cubic CoCrFeMnPd (Fm-3m): ML-estimated lattice parameter a = 3.86 Å
Fm-3m Ag13Sb4F3N10: ML-estimated lattice parameter a = 8.3 Å